Estimates, from a fitted model

# ML-estimated energy gap [electron volts]; ML-estimated highest phonon frequency [cm⁻¹]; ML-estimated bulk modulus [GPa]
CsTaSe4, 1.4, 290, 16
RbHf2S6, 2.0, 430, 31
Cu0.82Al1.18Se1.9, 2.6, 400, 66
tin(IV) chloride (SnCl4) (space group P21/c), 4.7, 400, 7.6
NdHo2H9, 2.3, 1600, 80
P32Ir5.75S21Te0.25, 1.4, 540, 72
Ag2HgGeS4, 1.8, 400, 55
LiTa3(GdO3)4, 2.5, 740, 150
Ba2TaGaO6, 4.3, 780, 160
NaLuGe2S6 (space group Fdd2), 2.8, 440, 34
Mg8Ge4S15, 3.2, 440, 56
VAgTeF, 0.9, 360, 58
Sn0.95Eu0.05I2, 2.1, 130, 17
Sr2Bi2S3O2, 1.8, 570, 47
LiTiAsO5, 3.5, 970, 90
Cu0.15Ag0.85I, 2.8, 140, 25